ML-estimated fundamental gap (NaSbP2PdSe8): 1.03 eV

ML-estimated longitudinal sound speed (Ba₀.₄₂Ni₄Sb₉.₅₅Sn₂.₄₅): 4.08 km s⁻¹

ML-estimated Young's modulus (Fe₀.₇₄Ni₀.₂₆): 159 gigapascals

ML-estimated fundamental gap (Cs₂SnBr₁.₀₅Cl₄.₉₅): 4.06 eV

ML-estimated fundamental gap (CsCa₀.₉₆Tm₀.₀₄Br₁.₈I₁.₂): 5.37 eV

ML-estimated phononic thermal conductivity (RuGe₀.₁Sb₂Te₀.₉): 1.04 W/(m K)

ML-estimated volume per atom V₀ (NaCa₄(AlN₂)₃): 13.4 Å³

ML-estimated Young's modulus (Fe₅Au₃): 131 gigapascals